formula; space group; theory; highest electromechanical coupling k² in the thickness-shear mode [%]
NdHSe; P-6m2; ML-r2SCAN meta-GGA; 1.5